{"formula": "Ge24H42As2Br2Pd", "sg": "P-1, No. 2", "xc": "ML-r2SCAN+rVV10", "m_h* [mₑ]": 4}
{"formula": "Sr3CaHg2I4O4", "sg": "R-3, No. 148", "xc": "ML-r2SCAN+rVV10", "m_h* [mₑ]": 2.3}
{"formula": "CsBa2ScSe4", "sg": "P2/m, No. 10", "xc": "ML-r2SCAN+rVV10", "m_h* [mₑ]": 0.8}
{"formula": "MnCaPdF6", "sg": "Pmn21", "xc": "ML-DFT (r2SCAN)", "m_h* [mₑ]": 8}
{"formula": "Co7TaO12", "sg": "P1", "xc": "ML-r2SCAN+U", "m_h* [mₑ]": 9}
{"formula": "UHSeS", "sg": "R3m", "xc": "ML-r2SCAN+rVV10", "m_h* [mₑ]": 5}
{"formula": "LiLu3Tc2H5O9", "sg": "P21/c, No. 14", "xc": "ML-r2SCAN+rVV10", "m_h* [mₑ]": 11}
{"formula": "LiZr2TlPbBr12", "sg": "P-31c, No. 163", "xc": "ML-r2SCAN+rVV10", "m_h* [mₑ]": 1.8}